Surrogate-model predictions

formula & space group & system & theory & result \\
\hline
wurtzite AlN & P6$_3$mc & complex of P substituting for Al and W substituting for Al (PAl–WAl) & surrogate HSE06 & E$_b$ (energy cost of separating the pair) for P$_{\mathrm{Al}}^{2+}$ + W$_{\mathrm{Al}}^{3+}$ → (P$_{\mathrm{Al}}$-W$_{\mathrm{Al}}$)$^{5+}$ -2.64 eV \\
2H-WS2 & P63/mmc & Ca on W's site next to Hf on W's site & ML-HSE06 & E$_b$ (energy cost of separating the pair) for E$_F$ = E$_v$ + E$_g$/2 -0.1 eV \\
diamond-cubic Ge & - & migration of the Se interstitial, net charge 0 & ML-predicted HSE06 & migration barrier 1.24 eV \\
bixbyite Sc$_2$O$_3$ & - & vacancy-assisted diffusion of substitutional Hf on Sc sites, doubly negative & ML-r2SCAN & migration barrier 3.15 eV \\